Compound  Space group  Functional  Remark  Estimated band gap [eV]
ordered Sn₃PTe₀.₅Se₁.₅  No. 12  ML-HSE06  -  0.00
BaLaMnS₄  No. 63  ML-HSE06  -  0.00
Sn2SeI2  R-3m  ML-HSE06  -  1.07
Ca₂Zn₄RhF₁₆  No. 12  ML-HSE06  -  2.32
ScLa₃O₆  No. 5  ML-DD-r2SCANH  -  5.98
Ho₂H₄CN₂O₄  No. 2  ML-HSE06  4f levels left out  5.84
Rb₃Mg₃Tl₁₀F₂₁  No. 190  ML-HSE06  -  4.37
YBiCoS₅  No. 26  ML-HSE06+D3  -  0.03
PmLaF6  P321  ML-HSE06  4f levels left out  9.64
GdBiDy₂O₆  No. 31  ML-HSEsol  4f levels left out  3.90
FeCrAs₃  No. 12  ML-HSE06  -  0.00
NiCoSe₄  No. 14  ML-HSE06  -  0.00
NpO₂(TeO₃)  No. 156  ML-HSE06  -  2.95
Li₃Ti₄NiIr₃In₃Sn  No. 8  ML-HSE06 with spin-orbit coupling  -  0.94
CuSbI  No. 166  ML-HSE06  -  0.85
Sb₁₂H₂₈Sr₄O₂As₂  No. 2  ML-HSE06  -  0.77
C₁₆H₁₂Na₂InGa₈  No. 2  ML-HSE06  -  1.88
Li₃CaAl₆Si₆O₂₆  No. 123  ML-DD-RSH-CAM with spin-orbit coupling  -  5.12
KCaBrCl₂  No. 166  ML-HSE06  -  6.26
BaLa₃CdAlO₈  No. 26  ML-HSE06  -  4.32
K₂La₄UNb₄WO₂₂  No. 1  ML-HSE06  -  1.55
As₂SiO₆  No. 136  ML-HSE06  -  3.37
RbUO₂(NO₃)₃ (rubidium uranyl nitrate)  No. 167  ML-DD-RSH-CAM with spin-orbit coupling  -  8.03
Mg₂BeTa₆O₁₁  No. 156  ML-HSE06  -  1.38